Estimates, from a fitted model

# ML-estimated band gap [electronvolts]; ML-estimated total thermal conductivity [W/(m K)]
NaY0.4Sc0.6Te2 = 1.60 1.36
technetium(III) iodide = 0.92 1.04
LiBa2GaS1.6Te2.4 = 1.98 0.94
Ca3CrN4 (Pmn21) = 1.80 5.6
MgCu2GeSe4 = 1.61 2.13
NaYTe3.6Bi0.4O10 = 3.59 1.07
TbPSe = 1.09 2.35
TbBiO3 = 2.84 1.43
Eu3Ag2Si2S8 = 2.32 1.02
Ag2Gd2Ge3O10 = 3.31 1.88
Co6PS5Br (F-43m) = 0.76 2.61
Sb2S1.3Se1.7 = 1.32 1.02
In0.7Al0.3As0.5P0.5 = 1.63 6.0
SnZr0.2Ti0.8Se3 = 0.69 0.79
InAs0.62P0.38 = 0.73 15.0
LiHfI4Cl = 2.64 0.53
Ba2YGaFeS6 = 1.57 1.00
ScZn2AgTe4 = 1.38 1.33
Rb0.37Cs0.63HoS2 = 3.74 1.85
EuNaPSe4 = 2.01 1.03
K2.97Li0.03As = 0.93 1.01
EuGa2Te3Se10 = 1.22 0.70
Eu5Cu6O4I7 = 1.92 1.20
CuLi2Ta2O7 = 2.78 2.71